# Predictions of a model fitted to DFT for possibly hypothetical materials

Task: estimate the ML-HSE06 hybrid DFT result for interstitial H in Ge(SeO3)2 in P21/c (remark: further charges may be stable).
Answer: transition level above valence band (+1/0) 3.33 eV

Task: estimate the ML-r2SCAN meta-GGA result for the (100) surface of Mg3Al3N5 in P2/m.
Answer: surface energy 1.35 J/m²

Task: estimate the ML-r2SCAN+rVV10 result for a film of cubic CoSi(111) on orthorhombic Ba2ZnAs2(010) (remark: this method failed a lab check).
Answer: work of separation 1.61 J/m²

Q: What does ML-r2SCAN meta-GGA give for K3Mo4NaO24Ta4 in R3, No. 146?
A: The static permittivity is 26.6.

Q: What does ML-r2SCAN+rVV10 give for AlLaS6Si2 in R3, No. 146 (temperature: 300)?
A: The mean lattice thermal conductivity with one isotope of each element at 300 K by the Boltzmann equation in r2SCAN is 3.3 W/(m K).

Task: estimate the ML model of a dielectric-dependent hybrid with spin–orbit coupling result for Ba0.5Sr0.5HfO3/PbZr0.5Ti0.5O3 grown on Ba0.5Sr0.5HfO3(001) (remark: this method failed a lab check).
Answer: hole barrier from the first layer into the second -1.27 eV

Q: What does ML-DFT (PBEsol) give for STa5Te in I4mm, No. 107?
A: The resistivity at 300 K is 40.0 μΩ cm.

Task: estimate the ML-HSE06 with spin–orbit coupling result for Al0.375Ga0.625P/In0.3125Al0.6875As on GaAs(001) (remark: this method failed a lab check).
Answer: hole barrier from the first layer into the second -0.27 eV

Task: estimate the ML-r2SCAN with HSE06 band edges result for 4H-SiC(000-1) contacted by Na (remark: this method failed a lab check).
Answer: electron barrier 3.00 eV

Q: What does ML-r2SCAN meta-GGA give for GeO8S8SiTi6(201) surface in C222, No. 21?
A: The ionization potential is 6.38 eV.

Q: What does ML-r2SCAN meta-GGA give for a neutral vacant sulfur site (VS) in spinel Dy2MgS4 (μ_S at the S-rich limit)?
A: The defect formation energy is 4.93 eV.

Q: What does ML-r2SCAN meta-GGA give for CsInSe2 in I4/mcm?
A: The hole mass is 1.29 m_e.

Task: estimate the ML-r2SCAN meta-GGA result for Ca7La14Mg7Rh7Sr10 in P4/mmm, No. 123.
Answer: predicted band gap 0.00 eV

Task: estimate the ML-r2SCAN+D3 result for amorphous Ge39Si6Te28Se27 (at.%) (remark: a learned potential made the glass).
Answer: formation energy -0.05 eV/atom

Task: estimate the ML model of the study of adsorption in HSE06+D4 (starting from r2SCAN's structures) result for the (1-10) surface of Ca3Hg8Ir3Pb in P1.
Answer: adsorption energy of O by HSE06+D4 -0.03 eV

Task: estimate the ML-r2SCAN meta-GGA result for the Al2O3/ZnRh interface (remark: a learned potential made the glass).
Answer: unrelaxed work of separation 1.09 J/m²

Task: estimate the ML-r2SCAN+rVV10 result for a film of tetragonal Mo5Si3(100) on orthorhombic Sb2Se3(101) (remark: this method failed a lab check).
Answer: work of separation 2.28 J/m²

Task: estimate the ML-r2SCAN+rVV10 with HSE06 band edges result for antisite sulfur on the tin sublattice (SSn) in S2Sn in Fdd2, No. 43 (remark: further charges may be stable).
Answer: transition level above valence band (0/-1) 2.08 eV

Task: estimate the ML-HSE06 hybrid DFT result for Au2GeInSTe3 in Cm, No. 8.
Answer: predicted band gap 0.00 eV

Q: What does ML-r2SCAN with HSE06 band edges give for GaN(000-1) contacted by YZn12 (remark: this method failed a lab check)?
A: The electron barrier is 1.27 eV.

Q: What does ML-r2SCAN with hybrid band edges give for amorphous Hf0.5Mg0.5O1.09N0.27 on GaN (remark: a learned potential made the glass; this method failed a lab check)?
A: The electron barrier is 1.30 eV.

Task: estimate the ML-r2SCAN+rVV10 result for a neutral vacant sulfur site (VS) in Ba2S5Y2 in Pnma, No. 62 (μ_S at the S-rich limit).
Answer: defect formation energy 4.59 eV

Task: estimate the ML-RPBE result for Cr2HfPd2(112) surface in I4/mmm, No. 139.
Answer: adsorption energy of CO by RPBE -1.65 eV

Task: estimate the ML-r2SCANh result for Cd3HgIn3LaP4 in Pc, No. 7.
Answer: electronic permittivity 16.0